Zr₂Zn₇ [No. 166] by ML-r²SCAN -> 650 nm reflectance 54 %
Zr₂Ti₃Ir [No. 166] by ML-r²SCAN -> 650 nm reflectance 59 %
RuRh₄Zn₃ [No. 12] by ML-r²SCAN -> 650 nm reflectance 69 %
LaCuTe₁₁ [No. 12] by ML-r²SCAN -> 650 nm reflectance 65 %
SrCa₁₀Mg₂ [No. 69] by ML-r²SCAN -> 650 nm reflectance 81 %
VGeRhMn [No. 216] by ML-r²SCAN -> 650 nm reflectance 51 %
ZnPtGa₅ [No. 123] by ML-r²SCAN -> 650 nm reflectance 78 %
ScZn₂Pd₂Pt [No. 187] by ML-r²SCAN -> 650 nm reflectance 55 %
Rh₂AuGe₄ [No. 166] by ML-r²SCAN -> 650 nm reflectance 56 %
HfMg₂BiPd₂ [No. 187] by ML-r2SCAN+rVV10 -> 650 nm reflectance 52 %
Sc₂Se [No. 164] by ML-r2SCAN+rVV10 -> 650 nm reflectance 42 %
CaPdPtAl [No. 187] by ML-r²SCAN -> 650 nm reflectance 65 %
La₃PtS [No. 63] by ML-r²SCAN -> 650 nm reflectance 57 %
Hf₄ON [No. 10] by ML-r²SCAN -> 650 nm reflectance 45 %
Ti₃Ru₄Li [No. 166] by ML-r²SCAN -> 650 nm reflectance 52 %
BaCuBi₂ [No. 63] by ML-r2SCAN+rVV10 -> 650 nm reflectance 46 %
Ba₂Zr₆CdGeAs₄ [No. 156] by ML-r2SCAN+rVV10 -> 650 nm reflectance 42 %
Sc₄SeS₃ [No. 65] by ML-r²SCAN -> 650 nm reflectance 71 %
CeAl₅ [No. 191] by ML-r²SCAN -> 650 nm reflectance 68 %
InGe₃Pt₄ [No. 44] by ML-r2SCAN+rVV10 -> 650 nm reflectance 54 %
Y₃Ca₃ZnGa₂ [No. 51] by ML-r²SCAN -> 650 nm reflectance 58 %
HfNiRhIr [No. 47] by ML-r²SCAN -> 650 nm reflectance 47 %
Pt5CoAl4 [P4/mmm] by ML-r²SCAN -> 650 nm reflectance 59 %
Ga₈Co₅Cu₅Pd₈ [No. 87] by ML-r²SCAN -> 650 nm reflectance 61 %
LaInPt₂Mn [No. 119] by ML-r²SCAN -> 650 nm reflectance 52 %
ZnGeC [No. 164] by ML-r²SCAN -> 650 nm reflectance 48 %
Hg4Bi2AsSe [P2/m] by ML-r2SCAN+rVV10 -> 650 nm reflectance 62 %
ScNb₄Ta [No. 216] by ML-r²SCAN -> 650 nm reflectance 60 %
Nb5Ru6Ge [Immm] by ML-r²SCAN -> 650 nm reflectance 59 %
Sc₂₀Ta₂Mn₅Ga₁₀Hg₃ [No. 166] by ML-r²SCAN -> 650 nm reflectance 51 %
CeLu3Ni4Au4 [P-62m] by ML-r²SCAN -> 650 nm reflectance 58 %
V₁₂In₃Al [No. 8] by ML-r²SCAN -> 650 nm reflectance 54 %